Approximate values from a learned model for materials that may not exist.

ML-r2SCAN and HSE06 predicts that NiBa₂Ge₂O₇ (space group P4̄2₁m) has a clamped-ion dielectric permittivity ε(∞) of 3.03.

ML-r²SCAN predicts that TaHfAlSr₃O₉ (space group P3m1) has an electronic part of the relative permittivity at the r²SCAN level of 4.08.

ML-HSE06 predicts that Ba3Ra21Ge8O40 (space group I4/mcm) has a clamped-ion dielectric permittivity ε(∞) of 3.55.

ML-r2SCAN+U and HSE06 gives Fe₂Cr₄RbCsO₁₆ (space group C2/c) a clamped-ion dielectric permittivity ε(∞) of 3.53.

ML-HSE06, on the structure from r2SCAN+U predicts that BMoO2(OH)2 (space group P21) has a clamped-ion dielectric permittivity ε(∞) of 3.56.

ML-r²SCAN gives IrCeH₆ (space group R3̄m) an electronic part of the relative permittivity at the r²SCAN level of 6.73.

ML-r²SCAN gives CuGa₃Ge₂I₅Cl (space group Cc) an electronic part of the relative permittivity at the r²SCAN level of 7.87.

ML-r2SCAN and r2SCAN+rVV10 predicts that VTa₂Fr₆Se₃S₆ (space group Pm) has a clamped-ion dielectric permittivity ε(∞) of 3.84.